Source of all values: a machine-learned model estimating the named method's output, not calculations or measurements. Some random noise has been added.

With the ML-r2SCAN functional, the dopant segregation energy for In occupying one Ge site at the buried interface of LaPb3-covered Ge(001) (remark: an idealized interface) works out to -1.0 eV.
Going by ML-r2SCAN, the interface segregation energy (lowest-energy interface site minus semiconductor bulk site) for Ir on Si(001) with a single Ta interstitial at the interface (remark: an idealized interface) should be about -2.2 eV.
Note on interstitial Ti where amorphous In0.8Nb0.2O1.7 meets Si(001) (remark: an idealized interface; a learned potential made the glass): segregation energy (dopant energy at the best interface site minus that inside the semiconductor) with ML-r2SCAN is -1.8 eV.
Within ML-r2SCAN, the segregation energy (dopant energy at the best interface site minus that inside the semiconductor) for Bi occupying one Si site at the interface of Si(001) with an overlayer of YPb2 (remark: an idealized interface) comes to -1.4 eV.
Within the ML-r2SCAN approximation, the segregation energy (minimum dopant energy over interface sites minus its energy within the semiconductor) for the S_Si substitutional defect at the interface of HfN on SiGe(110) (remark: an idealized interface) takes the value about -2.5 eV.
When a single Cl interstitial at the plane of contact between W and SiGe(110) (remark: an idealized interface) is treated with ML-r2SCAN, the interfacial dopant segregation energy is -2.72 eV.
Within ML-r2SCAN, the interface segregation energy (lowest-energy interface site minus semiconductor bulk site) for Zn substituting for Ge at an interface site in the W (bcc)/Ge(111) stack (remark: an idealized interface) comes to -0.93 eV.
Using ML-r2SCAN, we find that the dopant segregation energy (positive if the dopant prefers the semiconductor interior to every interface site) for Bi on a host lattice site at the junction of MoAl5 and Ge(111) (remark: an idealized interface) is about -1.84 eV.
The energy of segregation (dopant at the optimal interface site minus dopant in the semiconductor) that ML-r2SCAN assigns to an interstitial Au atom at the interface of ScNiSi on Si(001) (remark: an idealized interface) is about -2.7 eV.
Using ML-r2SCAN, we find that the segregation energy per dopant atom for the Li (bcc)/Ge(110) interface with the C interstitial (remark: an idealized interface) is -2.89 eV.
System: O at an interstitial site at the Si(110) face beneath a layer of YRh5 (remark: an idealized interface); functional: ML-r2SCAN; interfacial segregation energy (energy at the preferred interface site, taking the semiconductor interior as zero): -0.5 eV.
Density functional theory with ML-r2SCAN puts the interface segregation energy (lowest-energy interface site minus semiconductor bulk site) for Cr at an interstitial site located at the Si(001)/YRh boundary (remark: an idealized interface) at -1.7 eV.
When one C atom in place of a host Si atom located at the Si(111)/Hf5Ge3 boundary (remark: an idealized interface) is treated with ML-r2SCAN, the interfacial dopant segregation energy is about -2.29 eV.
Next is a single Bi atom replacing Si at the junction of amorphous Sc0.9Hf0.1O1.55 and Si(001) (remark: an idealized interface; a learned potential made the glass), where ML-r2SCAN puts the best-site segregation energy at -0.3 eV.
Note that the ML-r2SCAN bulk-to-interface transfer energy (dopant energy at the best interface site minus that in the semiconductor) for a single Al interstitial at the buried interface of La-covered Si(111) (remark: an idealized interface) is -3.7 eV.
Using ML-r2SCAN, we find that the best-site segregation energy for one Zr atom in an interstitial position at the interface of CoSi (FeSi type) on Si(110) (remark: an idealized interface) is about -4.0 eV.
